Surrogate-model predictions

BaO₈P₂Zr (C2, no. 5); ML-r²SCAN; density of states effective mass of holes 7.9 m₀
Rh4SnBi2Sb (I4/mmm); ML-r2SCAN+rVV10; second-order elastic constant C11 193 GPa